# A fitted model's guesses

formula, symmetry, theory, electronic DOS g(E_F) [per eV per atom]
La12Fe6Zn, Immm, ML-r2SCAN, 0.90
Bi2Ni2S3, "R-3m, no. 166", ML-r2SCAN+D4, 0.341
UFe5Zr, "Pnma, no. 62", ML-r2SCAN, 0.82
ScGa2, I41/amd, ML-r2SCAN, 0.473